ML-r2SCAN with HSE06 band edges gives ZrRu2 on AlGaN2(000-1) (remark: this method failed a lab check) an n-SBH of 1.26 eV.
ML-r2SCAN+U+rVV10 gives Li2FeO2 [R-3m, no. 166] a shear elastic modulus of 70 GPa.